Estimates, from a fitted model

# ML-estimated energy gap [eV]; ML-estimated volume modulus [gigapascals]; ML-estimated thermal conductivity [W/(m K)]; ML-estimated highest phonon frequency ω_max [wavenumbers]
ZrAg2Bi2Se6: 0.54 52 0.45 200
Mn3Cs2Se4: 2.41 21 1.0 240
Rh3S5: 0.79 150 12 440
Zr2Y2SrO7F2: 5.31 140 1.7 760
AsSeBr: 2.02 17 1.3 280
Zr0.5Sn0.5S2 [P-3m1]: 1.79 34 3.7 350
BiCoO2.7S0.3: 2.00 72 1.6 810
Pb0.97Ca0.03Se: 0.27 52 1.6 47
As2Ag3O8: 1.38 48 2.5 850
Zn0.3Cd0.7S: 2.68 64 5.6 320
HfO5Y2: 5.40 150 5.3 740
Ca2CsBr5: 6.11 14 0.73 220
Tl3Ag3MnS2Se6: 0.98 36 0.40 310
AgDyS2: 2.45 63 1.0 290
Cs3Ta2AsSe11: 1.48 16 0.53 320
K2NaBi0.04Sb0.96Br6: 2.46 14 0.39 200